crystal; symmetry; method; remark; gap slope with pressure [meV/GPa]
C5H6N3LiO7; Amm2; ML-r²SCAN+rVV10; -; -54
AsS; P63/mmc; ML-r²SCAN+rVV10; -; -197
Ba2Ti3As2O8F8; P1; ML-r²SCAN+U; -; 4
Cr2Zn4MgNd6S17; P-1, #2; ML-r2SCAN; 4f levels left out; 5
Hf4Ca3SrO12; Pm, #6; ML-r²SCAN+rVV10; -; 10
Pb2SrLi6O6; R-3, #148; ML-r2SCAN; -; -28
La2Ca5O8; Immm, #71; ML-r2SCAN; -; -14
Si3O4N2H2; I-42m, #121; ML-r²SCAN+rVV10; -; 63
TlDyO2; R-3m; ML-r²SCAN+rVV10; 4f levels left out; -24
Sn8Ba13Si6P22; I-42m, #121; ML-r²SCAN+rVV10; -; -47
Sr2SO4F2; C2/c, #15; ML-r2SCAN; -; 89
RhIn5Lu6O18; Cm, #8; ML-r²SCAN+U; -; 17
Ag2Al3SbAsSe7; P2, #3; ML-r²SCAN+rVV10; -; -22
VSr2N3; Cmce, #64; ML-r2SCAN; -; 8
Cs2VF6; Fm-3m; ML-r²SCAN+U; -; -15
C38H30N2O2; P-1, #2; ML-r²SCAN+rVV10; -; -100
Pb5H8N4O3; P21, #4; ML-r²SCAN+rVV10; -; -109
Mn3KRb2F12; C2/c, #15; ML-r²SCAN+U; -; -48
ZnSr2O3; Imm2, #44; ML-r²SCAN+U; -; 27
C7H8N4; P21212, #18; ML-r2SCAN; -; -136
Cs2Na4H14Pt3; I4/mmm, #139; ML-r2SCAN; -; -61
MnMg4Se5; Cm, #8; ML-r²SCAN+rVV10; -; 75
CaZnF4; P-1, #2; ML-r2SCAN; -; 29
C20H18In3Bi4O18; P-1, #2; ML-r²SCAN+rVV10; -; -96
MgSb4O6Br10; P-1, #2; ML-r²SCAN+rVV10; -; 13
NaGaSe2; C2/c; ML-r²SCAN+rVV10; -; 90
BeSr2Si2O7; P42/mnm, #136; ML-r²SCAN+U; -; 52
SmB3O6; Pca21, #29; ML-r2SCAN; 4f levels left out; 30
Tb2Fr3Br9; R-3c, #167; ML-r²SCAN+rVV10; 4f levels left out; -116
FeGa(AsO3)2; R-3; ML-r²SCAN+U; -; 9
Sc2TeSeS2; C2/m, #12; ML-r²SCAN+rVV10; -; -81
RaCa2FeH8; P-3m1; ML-r2SCAN; -; 16